{"compound": "NaCuSi₃S₇ (2-1-14)", "space_group": "P3₁", "method": "ML-r²SCAN+rVV10", "surface energy [J/m2]": 0.5}
{"compound": "rock salt-structured KBr(110) covered by CuPd(110)", "method": "ML-r²SCAN+rVV10", "remark": "this method failed a lab check", "work of separation [J/m²]": 0.6}
{"compound": "InₓGa₁₋ₓSb (x = 0.6875)/InAs₁₋ₓPₓ (x = 0.125) heterojunction on a (001) AlAs₀.₀₆₂₅Sb₀.₉₃₇₅ substrate", "method": "ML-HSE06 + spin-orbit coupling", "remark": "this method failed a lab check", "electron barrier from the first layer into the second [eV]": -0.7}
{"compound": "fcc Ni", "system": "Ge at infinite dilution", "method": "ML-DFT-r2SCAN", "heat of solution from its element [eV]": -0.8}